Machine-learning estimates for possibly hypothetical materials (not first-principles results)

[ML-r2SCAN] CdGaAsSe (R3m, no. 160), (11-20) surface: predicted surface bandgap Eg = 0.7 eV
[ML-r²SCAN+U shifted to the HSE06 gap] BeNi2F6 (P-31m, no. 162): predicted offset of the absorption onset above the band gap = 0.11 eV
[ML-r2SCAN] AuCrO2 (R-3m, no. 166): energy by which FM order is favored over the best competing order = -5 meV per magnetic atom
[ML-r2SCAN] TaRuV (P-62m, no. 189) (remark: probably metallic, and in good metals electrons carry most of the heat): minimum phonon thermal conductivity = 1.0 W/(m K)